Machine-learning estimates for possibly hypothetical materials

With ML-r2SCAN+rVV10 and r2SCAN, we obtain for tetragonal Ca4Sb2O (I-42d, tetragonal) a Fröhlich coupling constant α for electrons of 1.07.
With ML-r2SCAN, we obtain for monoclinic Sb2Se3S (Pm, monoclinic) a stabilisation energy of the hole polaron of 23.6 meV.
With ML-r2SCAN+rVV10, we obtain for tetragonal SrSe3 (P4/mmm, tetragonal) an imaginary part of the interband dielectric function at 1 eV of 3.86.
With ML-r2SCAN+rVV10, we obtain for monoclinic PdCo3Te8 (C2/m, monoclinic) a predicted E_g^SOC of 0.00 eV.
With ML-r2SCAN, we obtain for cubic KClO4 (F-43m, cubic) an energy separation to the next conduction band of 1.83 eV.
With ML-r2SCAN+rVV10 shifted to the HSE06 gap, we obtain for tetragonal PtHgK2Cl6 (I4/mmm, tetragonal) a n_⊥c (λ = 589 nm) of 2.01.
Calculations on a Mg_Pr center in monoclinic Ta3PrO9 (C2/m, monoclinic) (growth conditions most conducive to defect formation) with ML-r2SCAN with HSE06 band edges (remark: further charges may be stable) yield a charge-state 0 formation energy (E_F at the VB maximum) of 2.82 eV.
With ML-r2SCAN, we obtain for BaMg2Ag (Cmcm) a C44 of 16.0 GPa.
Calculations on orthorhombic Ir5AgGa5Ba (Cmmm, orthorhombic) with ML-r2SCAN yield a resistivity × MFP, worst axis of 34.6 ×10⁻¹⁶ Ω m².
With ML-r2SCAN, we obtain for rhombohedral Cu2PtCaSc4 (R-3m, rhombohedral) a universal anisotropy of 0.52.
With ML-r2SCAN, we obtain for a triclinic BiLi2Se3(212) slab (P-1, triclinic) a predicted surface band gap of 1.07 eV.
Calculations on LiAlZn2Hg4Se4S4 (P-1) with ML-r2SCAN yield a maximum IR mode intensity of 632 km/mol.